Surrogate-model predictions

1. Pt3Si(11-1)/PrHg(111) interface: ML-predicted r2SCAN+rVV10 work of separation 3.48 J/m²
2. TiW(111) [bcc (111)]/Ca2PI(0001) interface: ML-predicted r2SCAN+rVV10 (remark: this method failed a lab check: work of separation) work of separation 0.61 J/m²
3. Nb5Ge3(110)/WC(10-10) interface: ML-predicted r2SCAN+rVV10 work of separation 4.51 J/m²
4. P63/mmc PtSn(10-11) on P-3m1 SrZn2P2(10-11): ML-predicted r2SCAN+rVV10 (remark: this method failed a lab check: work of separation) work of separation 1.55 J/m²
5. YbHg(111)/YZn(111) interface: ML-predicted r2SCAN+rVV10 work of separation 2.64 J/m²
6. MoC(11-20)/Ba2TiSi2O8(100) interface: ML-predicted r2SCAN+rVV10 (remark: this method failed a lab check: work of separation) work of separation 1.45 J/m²
7. Zr(0001)/NbIr3(100) interface: ML-predicted r2SCAN+rVV10 work of separation 6.2 J/m²
8. AuSn(10-11)/ThSe(100) interface: ML-predicted r2SCAN+rVV10 work of separation 1.49 J/m²
9. NbFeSb(110)/TeO3(11-20) interface: ML-predicted r2SCAN+rVV10 work of separation 4.15 J/m²
10. MgH2(110)/CdSnP2(101) interface: ML-predicted r2SCAN+rVV10 work of separation 0.68 J/m²
11. NbIr(101)/Cr3Si(111) interface: ML-predicted r2SCAN+rVV10 work of separation 4.73 J/m²
12. P63/mmc Co(10-11) on Pm-3m FeNi3(110): ML-predicted r2SCAN+rVV10 work of separation 4.51 J/m²
13. NbC(100)/KrF2(112) interface: ML-predicted r2SCAN+rVV10 (remark: this method failed a lab check: work of separation) work of separation 2.79 J/m²
14. P6/mmm VB2(10-11) on R-3m Ti8C5(0001): ML-predicted r2SCAN+rVV10 work of separation 4.7 J/m²
15. K2SiF6(111)/Mg2PN3(100) interface: ML-predicted r2SCAN+rVV10 work of separation 0.43 J/m²
16. ZrOS(110)/Si3Ge(112) [diamond structure (110)] interface: ML-predicted r2SCAN+rVV10 work of separation 1.59 J/m²
17. CuPd(110) bonded to Si-ended Ti3SiC2(0001): ML-predicted r2SCAN+rVV10 (remark: this method has passed no lab check, and failed one on pairs that react) work of separation 4.07 J/m²
18. tetragonal BaTiO3(110)/Ba2SnO4(001) interface: ML-predicted r2SCAN+rVV10 work of separation 0.66 J/m²
19. TiSe2(0001)/InSe(0001) [P63/mmc] interface: ML-predicted r2SCAN+rVV10 (remark: this method failed a lab check: work of separation) work of separation 0.27 J/m²
20. Cmcm ZrSi2(021) on Fd-3m YNi2(100): ML-predicted r2SCAN+rVV10 work of separation 3.37 J/m²
21. CaGe2O5(10-1)/Sr2ZnN2(001) interface: ML-predicted r2SCAN+rVV10 work of separation 0.89 J/m²
22. Fm-3m Ir(111) on I-42d AgInSe2(101): ML-predicted r2SCAN+rVV10 (remark: this method failed a lab check: work of separation) work of separation 2.18 J/m²
23. I4/mmm Tb2O2Te(103) on Imma BaPbO3(001): ML-predicted r2SCAN+rVV10 work of separation 1.74 J/m²
24. Rh(111)/BaSe3(100) interface: ML-predicted r2SCAN+rVV10 (remark: this method failed a lab check: work of separation) work of separation 2.6 J/m²
25. Nb4N5(001)/Sr3SiO(100) interface: ML-predicted r2SCAN+rVV10 (remark: this method failed a lab check: work of separation) work of separation 1.57 J/m²
26. Cr3C2(100)/LaCuO3(01-12) interface: ML-predicted r2SCAN+rVV10 work of separation 6.06 J/m²
27. NbIr3(100)/MoB2(10-14) interface: ML-predicted r2SCAN+rVV10 work of separation 4.55 J/m²
28. Ti3SiC2(0001)/LaPd3(111) interface: ML-predicted r2SCAN+rVV10 work of separation 3.86 J/m²
29. cubic CdSe(111)A/TlSbTe2(0001) interface: ML-predicted r2SCAN+rVV10 work of separation 0.35 J/m²
30. P21/c Pt5Se4(001) on Pbam Ti9Se2(010): ML-predicted r2SCAN+rVV10 work of separation 2.12 J/m²
31. Pm-3m ScPt(110) on I-42d CaGeN2(001): ML-predicted r2SCAN+rVV10 (remark: this method failed a lab check: work of separation) work of separation 2.48 J/m²
32. Pm-3m TmIn3(111) on P63/mmc Zr(0001): ML-predicted r2SCAN+rVV10 work of separation 2.87 J/m²